Approximate values from a learned model for real and hypothetical materials:

ML-r²SCAN+rVV10 predicts that amorphous tellurium niobium oxide (Te$_{0.86}$Nb$_{0.14}$O$_{2.07}$) (remark: a learned potential made the glass) has a Young's modulus of 50 GPa.
an ML model of a dielectric-dependent hybrid with spin–orbit coupling predicts that NaTaO3/YScO3 on KTaO3(001) (remark: this method failed a lab check) has a hole barrier from the first layer into the second of -0.1 eV.